Estimates for ideal, clean interfaces

Compound	Theory	Remark	Result
Pnma Ni2Ge(101) on P6/mmm YCu5(0001)	estimated r2SCAN+rVV10	-	separation work 3.16 J/m2
K₃OI (110) [Pm3̄m]/ZrSe₃ (001) [P2₁/m] stack	estimated r2SCAN+rVV10	-	separation work 0.33 J/m2
BaAgP (101̄0) [P6₃/mmc]/CaGa₄O₇ (100) [C2/c] stack	estimated r2SCAN+rVV10	-	separation work 0.96 J/m2
P-3m1 Ti2O(01-11) on I-42d CdSiAs2(110)	estimated r2SCAN+rVV10	this method failed a lab check: work of separation	separation work 1.94 J/m2
Po (100) [Pm3̄m]/Ru (101̄0) [P6₃/mmc] stack	estimated r2SCAN+rVV10	-	separation work 2.6 J/m2
I4/mmm In(001) on Pm-3m TlCl(100)	estimated r2SCAN+rVV10	this method failed a lab check: work of separation	separation work 0.32 J/m2
Cmcm CaPtO3(110) on Fm-3m ZrO2(110)	estimated r2SCAN+rVV10	-	separation work 2.55 J/m2
ZrH₂ (112) [I4/mmm]/Co (101̄1) [P6₃/mmc] stack	estimated r2SCAN+rVV10	-	separation work 2.94 J/m2
TiIr₃ (100) [Pm3̄m]/Si (100) [Fd3̄m] stack	estimated r2SCAN+rVV10	this method failed a lab check: work of separation	separation work 5.86 J/m2
V₃B₄ (112) [Immm]/Ag₃PS₄ (100) [Pmn2₁] stack	estimated r2SCAN+rVV10	this method failed a lab check: work of separation	separation work 1.75 J/m2
SiO₂ (101̄0) [P3₂21]/ZrS₃ (001) [P2₁/m] stack	estimated r2SCAN+rVV10	-	separation work 0.45 J/m2
Bi (0001) [R3̄m]/NaYS₂ (0001) [R3̄m] stack	estimated r2SCAN+rVV10	this method failed a lab check: work of separation	separation work 0.31 J/m2
Na₂O (111)–Fe (110) interface	estimated r2SCAN+rVV10	this method failed a lab check: a work of adhesion's change between two substrates	ideal work of separation (W_sep) 0.58 J/m2
PtCoO₂ (011̄2) [R3̄m]/RbN₃ (101) [I4/mcm] stack	estimated r2SCAN+rVV10	this method failed a lab check: work of separation	separation work 0.6 J/m2
BaMoO₃ (110) [Pm3̄m]/MoP (0001) [P6̄m2] stack	estimated r2SCAN+rVV10	-	separation work 2.47 J/m2
Na (110) [Im3̄m]/SrAu₂O₄ (100) [I4₁/a] stack	estimated r2SCAN+rVV10	this method failed a lab check: work of separation	separation work 2.77 J/m2